Predictions of a model fitted to DFT for materials that may not exist

We ran ML-r²SCAN on amorphous SiO2/HfO2 with an oxide layer of 75% In and 25% Ca (remark: a learned potential made the glass; this method failed a lab check; the HfO2 is largely crystalline) and found that its gate threshold voltage shift is -0.399 V.

When amorphous SiO2/HfO2 with an oxide layer of 75% Y and 25% Pr is calculated with ML-r²SCAN (remark: a learned potential made the glass; this method failed a lab check; the HfO2 is largely crystalline), the gate threshold voltage shift is -0.457 V.

When the a-SiO2/a-HfO2 heterostructure with a ternary oxide interlayer of 75 cation% Be and 25 cation% Nd is calculated with ML-r²SCAN (remark: a learned potential made the glass; this method failed a lab check; the HfO2 is largely crystalline), the gate threshold voltage shift is -0.143 V.

When amorphous SiO2/HfO2 with an oxide layer of 50% In and 50% Na is calculated with ML-r²SCAN (remark: a learned potential made the glass; this method failed a lab check; the HfO2 is largely crystalline), the gate threshold voltage shift is -0.976 V.

We ran ML-r²SCAN on the a-SiO2/a-HfO2 heterostructure with a ternary oxide interlayer of 50 cation% Sm and 50 cation% Na (remark: a learned potential made the glass; this method failed a lab check; the HfO2 is largely crystalline) and found that its gate threshold voltage shift is -1.117 V.

We ran ML-r²SCAN on the a-SiO2/a-HfO2 heterostructure with a ternary oxide interlayer of 75 cation% Ti and 25 cation% Te (remark: a learned potential made the glass; this method failed a lab check; the HfO2 is largely crystalline) and found that its gate threshold voltage shift is -0.370 V.

We ran ML-r²SCAN on amorphous SiO2/HfO2 with an oxide layer of 75% V and 25% Sn (remark: a learned potential made the glass; this method failed a lab check; the HfO2 is largely crystalline) and found that its gate threshold voltage shift is -0.178 V.

When the a-SiO2/a-HfO2 heterostructure with a ternary oxide interlayer of 75 cation% Ga and 25 cation% Pr is calculated with ML-r²SCAN (remark: a learned potential made the glass; this method failed a lab check; the HfO2 is largely crystalline), the gate threshold voltage shift is -0.135 V.

We ran ML-r²SCAN on amorphous SiO2/HfO2 with an oxide layer of 75% Be and 25% Ga (remark: a learned potential made the glass; this method failed a lab check; the HfO2 is largely crystalline) and found that its gate threshold voltage shift is 0.136 V.

We ran ML-r²SCAN on the a-SiO2/a-HfO2 heterostructure with a ternary oxide interlayer of 50 cation% Dy and 50 cation% Nd (remark: a learned potential made the glass; this method failed a lab check; the HfO2 is largely crystalline) and found that its gate threshold voltage shift is -0.495 V.

We ran ML-r²SCAN on the a-SiO2/a-HfO2 heterostructure with a ternary oxide interlayer of 75 cation% Ga and 25 cation% In (remark: a learned potential made the glass; this method failed a lab check; the HfO2 is largely crystalline) and found that its gate threshold voltage shift is 0.047 V.

We ran ML-r²SCAN on the a-SiO2/a-HfO2 heterostructure with a ternary oxide interlayer of 75 cation% Pb and 25 cation% V (remark: a learned potential made the glass; this method failed a lab check; the HfO2 is largely crystalline) and found that its gate threshold voltage shift is -0.756 V.

When the a-SiO2/a-HfO2 heterostructure with a ternary oxide interlayer of 75 cation% Sr and 25 cation% Sm is calculated with ML-r²SCAN (remark: a learned potential made the glass; this method failed a lab check; the HfO2 is largely crystalline), the gate threshold voltage shift is -1.026 V.

We ran ML-r²SCAN on a-SiO2/a-HfO2 (Sr oxide layer, 10.9×10¹⁴ cations cm⁻²) (remark: a learned potential made the glass; this method failed a lab check; the HfO2 is largely crystalline) and found that its gate threshold voltage shift is -1.148 V.

When the a-SiO2/a-HfO2 heterostructure with a ternary oxide interlayer of 75 cation% Yb and 25 cation% V is calculated with ML-r²SCAN (remark: a learned potential made the glass; this method failed a lab check; the HfO2 is largely crystalline), the gate threshold voltage shift is -0.156 V.

When the a-SiO2/a-HfO2 heterostructure with a ternary oxide interlayer of 75 cation% Mo and 25 cation% Ca is calculated with ML-r²SCAN (remark: a learned potential made the glass; this method failed a lab check; the HfO2 is largely crystalline), the gate threshold voltage shift is -0.419 V.

When the a-SiO2/a-HfO2 heterostructure with a ternary oxide interlayer of 75 cation% Gd and 25 cation% Mg is calculated with ML-r²SCAN (remark: a learned potential made the glass; this method failed a lab check; the HfO2 is largely crystalline), the gate threshold voltage shift is -0.439 V.

When the a-SiO2/a-HfO2 heterostructure with a ternary oxide interlayer of 75 cation% Be and 25 cation% V is calculated with ML-r²SCAN (remark: a learned potential made the glass; this method failed a lab check; the HfO2 is largely crystalline), the gate threshold voltage shift is 0.089 V.

When the a-SiO2/a-HfO2 heterostructure with a ternary oxide interlayer of 75 cation% Sr and 25 cation% V is calculated with ML-r²SCAN (remark: a learned potential made the glass; this method failed a lab check; the HfO2 is largely crystalline), the gate threshold voltage shift is -0.917 V.

When the a-SiO2/a-HfO2 heterostructure with a ternary oxide interlayer of 75 cation% Sc and 25 cation% Pb is calculated with ML-r²SCAN (remark: a learned potential made the glass; this method failed a lab check; the HfO2 is largely crystalline), the gate threshold voltage shift is -0.342 V.

We ran ML-r²SCAN on the a-SiO2/a-HfO2 heterostructure with a ternary oxide interlayer of 75 cation% P and 25 cation% Rb (remark: a learned potential made the glass; this method failed a lab check; the HfO2 is largely crystalline) and found that its gate threshold voltage shift is -0.977 V.

When amorphous SiO2/HfO2 with an oxide layer of 50% Ag and 50% Mo is calculated with ML-r²SCAN (remark: a learned potential made the glass; this method failed a lab check; the HfO2 is largely crystalline), the gate threshold voltage shift is -0.678 V.

When amorphous SiO2/HfO2 with an oxide layer of 75% Lu and 25% Y is calculated with ML-r²SCAN (remark: a learned potential made the glass; this method failed a lab check; the HfO2 is largely crystalline), the gate threshold voltage shift is -0.270 V.

When amorphous SiO2/HfO2 with an oxide layer of 50% Ac and 50% Ca, at 10.9×10¹⁴ cations/cm² is calculated with ML-r²SCAN (remark: a learned potential made the glass; this method failed a lab check; the HfO2 is largely crystalline), the gate threshold voltage shift is -0.766 V.

We ran ML-r²SCAN on a-SiO2/a-HfO2 (Sm oxide layer, 3.6×10¹⁴ cations cm⁻²) (remark: a learned potential made the glass; this method failed a lab check; the HfO2 is largely crystalline) and found that its gate threshold voltage shift is -0.492 V.

We ran ML-r²SCAN on the a-SiO2/a-HfO2 heterostructure with a ternary oxide interlayer of 75 cation% Ce and 25 cation% W (remark: a learned potential made the glass; this method failed a lab check; the HfO2 is largely crystalline) and found that its gate threshold voltage shift is -0.487 V.

When the a-SiO2/a-HfO2 heterostructure with a ternary oxide interlayer of 50 cation% Ce and 50 cation% Yb is calculated with ML-r²SCAN (remark: a learned potential made the glass; this method failed a lab check; the HfO2 is largely crystalline), the gate threshold voltage shift is -0.345 V.

We ran ML-r²SCAN on the a-SiO2/a-HfO2 heterostructure with a ternary oxide interlayer of 50 cation% Pb and 50 cation% Zr (remark: a learned potential made the glass; this method failed a lab check; the HfO2 is largely crystalline) and found that its gate threshold voltage shift is -0.528 V.

We ran ML-r²SCAN on the a-SiO2/a-HfO2 heterostructure with a ternary oxide interlayer of 50 cation% Lu and 50 cation% W (remark: a learned potential made the glass; this method failed a lab check; the HfO2 is largely crystalline) and found that its gate threshold voltage shift is -0.099 V.

We ran ML-r²SCAN on the a-SiO2/a-HfO2 heterostructure with a ternary oxide interlayer of 75 cation% Sr and 25 cation% Ga (remark: a learned potential made the glass; this method failed a lab check; the HfO2 is largely crystalline) and found that its gate threshold voltage shift is -0.889 V.

We ran ML-r²SCAN on the a-SiO2/a-HfO2 heterostructure with a ternary oxide interlayer of 75 cation% Mg and 25 cation% Li (remark: a learned potential made the glass; this method failed a lab check; the HfO2 is largely crystalline) and found that its gate threshold voltage shift is -0.532 V.

When the a-SiO2/a-HfO2 heterostructure with a ternary oxide interlayer of 50 cation% Ca and 50 cation% Bi is calculated with ML-r²SCAN (remark: a learned potential made the glass; this method failed a lab check; the HfO2 is largely crystalline), the gate threshold voltage shift is -0.858 V.